Estimates, from a fitted model

For each compound: ML-estimated refractive index; ML-estimated high-frequency dielectric constant; ML-estimated forbidden gap [electron volts]; ML-estimated modulus of rigidity [GPa]; ML-estimated characteristic Debye temperature [K]
Mn0.26Cd0.74Te: 2.69 6.9 1.88 13.1 157
Rb3ZnCl5 [I4/mcm]: 1.56 2.5 6.44 7.8 168
As2 Mg2 O8 Sr1: 1.68 2.8 5.23 40.3 436
K2MgTe2: 2.05 4.0 3.17 7.6 159
Br6 Cs2 Pb1: 2.00 3.7 2.27 5.8 109
H1 Hg1: 2.27 6.7 2.42 8.2 113
Br4 Cl3 Co1 N1: 2.10 4.2 2.44 5.01 125
Ba3 Ge6 Mg4 Ni2 O21: 1.75 3.0 4.05 42.1 412